Surrogate-model predictions

crystal	theory	remark	W_sep [J m⁻²]
Im-3m Fe(110) on C2/m NiPS3(001)	surrogate r2SCAN+rVV10	this method failed a lab check: work of separation	2.1